CoCa(CrO4)2 [P-1, #2] / ML-r²SCAN+U / shear modulus μ: 35 GPa
CaLaMgSbO6 [Pc, #7] / ML-DFT (r2SCAN) / shear modulus μ: 81 GPa